# Values estimated by a neural network for known or invented materials (not simulated directly)

* TaAs(101) grown on CdTe(110): ML-r2SCAN+rVV10 (remark: this method failed a lab check) work of separation 1.21 J/m²
* amorphous Y0.89W0.06Si0.05O1.61: ML-DFT (r2SCAN) (remark: a learned potential made the glass) DC dielectric constant 18.2